Machine-learning estimates, not calculations

surrogate r2SCAN meta-GGA run on zinc-blende ZnSe [F4̄3m, #216], interstitial chromium (Crᵢ) diffusion, neutral finished: migration barrier = 0.53 eV
surrogate HSE06 hybrid DFT run on ferroelectric orthorhombic HfO₂, substitutional barium on the hafnium site complexed with an interstitial chromium atom (Ba_{Hf}–Crᵢ) (remark: shallow levels aren't counted) finished: trap level Et − Ev (2+/3+) = 0.6 eV
ML-predicted HSE06 hybrid DFT run on beta-Si₃N₄ [P6₃/m, #176], substitutional hafnium on the silicon site complexed with a nitrogen-site vacancy (Hf_{Si}–V_{N}) (remark: shallow levels aren't counted) finished: trap level Et − Ev (2-/1-) = 4.34 eV
estimated HSE06 hybrid DFT run on rutile GeO2 [P42/mnm], Be on Ge's site next to Ti on Ge's site finished: Eb for Fermi energy at the conduction band edge (> 0 is attractive) = 0.22 eV
ML-predicted HSE06 hybrid DFT run on zinc-blende ZnTe, tellurium-site vacancy complexed with a tellurium-site vacancy (V_{Te}–V_{Te}) finished: Eb for neutral pair from neutral constituents (> 0 is attractive) = 0.41 eV
estimated HSE06 hybrid DFT run on monoclinic Ga₂O₃, substitutional lithium on the gallium site complexed with a gallium-site vacancy (Li_{Ga}–V_{Ga}) (remark: shallow levels aren't counted) finished: trap level Et − Ev (1-/0) = 1.77 eV
ML-HSE06 hybrid DFT run on zinc-blende Si₀.₅Ge₀.₅, substitutional aluminum on the germanium site complexed with substitutional carbon on the silicon site (Al_{Ge}–C_{Si}), atomically ordered alloy finished: Eb for (Al_{Ge}–C_{Si})¹⁻ formed from Al_{Ge}¹⁻ + C_{Si}⁰ (> 0 is attractive) = 0.38 eV
ML-predicted HSE06 hybrid DFT run on zinc-blende GaP [F-43m], Be on Ga's site next to Te on P's site finished: Eb for (Be_{Ga}–Te_{P})⁰ formed from Be_{Ga}¹⁻ + Te_{P}¹⁺ (> 0 is attractive) = 0.7 eV
estimated HSE06 hybrid DFT run on zircon-type ZrSiO₄ [I4₁/amd, #141], interstitial zinc (Znᵢ) diffusion, neutral finished: migration barrier = 0.39 eV
ML-HSE06 hybrid DFT run on wurtzite AlN [P63mc], interstitial K next to interstitial vanadium (V, which isn't a vacancy) finished: Eb for Fermi energy at mid-gap (> 0 is attractive) = -0.12 eV
surrogate HSE06 hybrid DFT run on alpha-quartz SiO₂, substitutional strontium on the silicon site complexed with substitutional zirconium on the silicon site (Sr_{Si}–Zr_{Si}) finished: Eb for (Sr_{Si}–Zr_{Si})²⁻ formed from Sr_{Si}²⁻ + Zr_{Si}⁰ (> 0 is attractive) = 0.1 eV
ML-predicted HSE06 hybrid DFT run on baddeleyite (ZrO₂), substitutional carbon on the zirconium site complexed with substitutional strontium on the zirconium site (C_{Zr}–Sr_{Zr}) finished: Eb for Fermi level at the host's own trapped hole's level (> 0 is attractive) = 0.87 eV
ML-HSE06 hybrid DFT run on 3C-SiC, substitutional chlorine on the carbon site complexed with substitutional selenium on the carbon site (Cl_{C}–Se_{C}) finished: Eb for (Cl_{C}–Se_{C})²⁺ formed from Cl_{C}¹⁺ + Se_{C}²⁺ + e⁻ (> 0 is attractive) = -0.29 eV
ML-estimated HSE06 hybrid DFT run on sinoite (Si₂N₂O), substitutional molybdenum on the silicon site complexed with a nitrogen-site vacancy (Mo_{Si}–V_{N}) finished: Eb for (Mo_{Si}–V_{N})²⁻ formed from Mo_{Si}¹⁻ + V_{N}¹⁻ (> 0 is attractive) = 1.76 eV
estimated HSE06 hybrid DFT run on rhombohedral LaAlO3 [R-3c], Li on Al's site next to interstitial Ni finished: Eb for (Li_{Al}–Niᵢ)²⁻ formed from Li_{Al}²⁻ + Niᵢ⁰ (> 0 is attractive) = 0.52 eV
ML-estimated HSE06 hybrid DFT run on CuAu-type In₀.₅Ga₀.₅As, substitutional nitrogen on the arsenic site complexed with an interstitial chromium atom (N_{As}–Crᵢ), atomically ordered alloy finished: Eb for (N_{As}–Crᵢ)¹⁺ formed from N_{As}⁰ + Crᵢ¹⁺ (> 0 is attractive) = 0.24 eV